Estimated by a model fitted to DFT

Crystal  Method  Separation work [J/m2]
CoPt(101) [P4/mmm]/HfB₂(0001) [P6/mmm] interface  estimated r2SCAN+rVV10  5.26
BaO₂(110) [I4/mmm]/CuAlS₂(101) [I4̄2d] interface  estimated r2SCAN+rVV10  0.73